Rough figures, taken from calculations and perturbed at random

compound & space group & system & functional & result \\
\hline
HfZrO$_{4}$ & Pc, no. 7 & Al atom occupying a Zr lattice site next to an O vacancy, atomically ordered alloy & approximate hybrid DFT (HSE06) & transition level above valence band (+2/+1) 0.63 eV \\
HfO2 & Pca21 & C on O's site next to Ta on Hf's site & approximate hybrid DFT (HSE06) & transition level above valence band (+3/-1) 2.72 eV \\